Crystal & Symmetry & Case & Functional & Remark & Result \\
\hline
BaHCl(101) (P4/nmm) deposited on CaCrO$_{4}$(100) (I4$_{1}$/amd) & - & - & ML-r²SCAN+rVV10 with HSE06 band edges & - & valence offset (film less substrate) 2.00 eV \\
Dy$_{2}$O$_{2}$Te(103) (I4/mmm) on a CuGaSe$_{2}$(101) (I$\bar{4}$2d) substrate & - & - & ML-r²SCAN+rVV10 & this method failed a lab check & work of separation 0.73 J/m² \\
amorphous Sn36Ti35In16W13 oxide & - & - & ML-r²SCAN+rVV10 & a learned potential made the glass & formation energy -2.38 eV/atom \\
Ag2HfTeO6 & P-31c & (0001) surface & ML-RPBE & - & adsorption energy of H by RPBE 0.56 eV \\
interface of β-(Al$_{x}$Ga$_{1-x}$)$_{2}$O$_{3}$ (x = 0.25) with β-Al$_{0.5}$In$_{0.25}$Ga$_{1.25}$O$_{3}$, coherently strained to (010)-oriented β-Al$_{1.25}$Ga$_{0.75}$O$_{3}$ & - & - & an ML model of a dielectric-dependent hybrid with spin–orbit coupling & this method failed a lab check & electron barrier from the first layer into the second -0.34 eV \\
Y$_{3}$Cd$_{3}$C & Fd$\bar{3}$m & - & ML-r²SCAN+rVV10 & - & formation energy -0.47 eV per atom \\
interface of PbSnO$_{3}$ with YInO$_{3}$, coherently strained to (001)-oriented LaAl$_{0.75}$Sc$_{0.25}$O$_{3}$ & - & - & an ML model of a dielectric-dependent hybrid with spin–orbit coupling & this method failed a lab check & electron barrier from the first layer into the second 1.39 eV \\
LiCuAl$_{2}$O$_{4}$ & I$\bar{4}$ & migration of the copper vacancy, ion charge: 2, path: the easiest & ML-HSE06 on a learned potential's paths & - & migration barrier 0.73 eV \\